# ML estimates for known or invented materials

amorphous SiAsSe (atomic ratio Si:As:Se = 14:26:60) | an ML model of a learned potential | density: 3.7 g/cm³
amorphous Si–Mg–Ta–O (18.5 at.% Si, 18.9 at.% Mg, 2 at.% Ta and 60.7 at.% O) | an ML model of a learned potential | density: 3.0 g/cm³
amorphous Y–Si–O–N (28.2 at.% Y, 13.3 at.% Si, 38.1 at.% O and 20.5 at.% N) | an ML model of a learned potential | density: 4.6 g/cm³
amorphous La–Si–Al–Ta–O (13.6 at.% La, 10.7 at.% Si, 9.9 at.% Al, 2.6 at.% Ta and 63.2 at.% O) | an ML model of a learned potential | density: 4.6 g/cm³
amorphous SiTeSe (atomic ratio Si:Te:Se = 12:75:13) | an ML model of a learned potential | density: 5.1 g/cm³
amorphous Si–Al–La–O–N (21.5 at.% Si, 10.1 at.% Al, 8.9 at.% La, 35.7 at.% O and 23.8 at.% N) | an ML model of a learned potential | density: 3.8 g/cm³
amorphous Mg–Si–Al–O (21.6 at.% Mg, 14.1 at.% Si, 5.8 at.% Al and 58.5 at.% O) | an ML model of a learned potential | density: 2.7 g/cm³
amorphous Si27Sb3Te58Se12 | an ML model of a learned potential | density: 4.3 g/cm³